Neural-network predictions for materials that may not exist.

crystal & symmetry & case & theory & remark & result \\
\hline
CaMg$_{2}$Sb$_{2}$(0001) contacted by YNi$_{2}$(111) & - & - & ML-r2SCAN+rVV10 with HSE06 band edges & this method failed a lab check & electron barrier height 0.40 eV \\
Pb$_{2}$Ag$_{2}$CoO$_{2}$Se$_{2}$ (105) surface & I4/mmm & from the bulk band edges & ML-r²SCAN & - & IP 4.75 eV \\